| compound | method | remark | effective work function [eV] |
|---|---|---|---|
| film of Re₃Sr on a-HfO₂ | ML-r2SCAN | a learned potential made the glass; this method failed a lab check | 3.29 |